Crystal & Method & Remark & Result \\
\hline
amorphous Te₁₈Sb₈₂ & ML-r2SCAN+D3 & a learned potential made the glass & formation energy 0.01 eV atom⁻¹ \\
amorphous Al₇₀N₂₆H₄ (2.609 g/cm3) & ML-r2SCAN+rVV10 & a learned potential made the glass & Young's modulus 167 GPa \\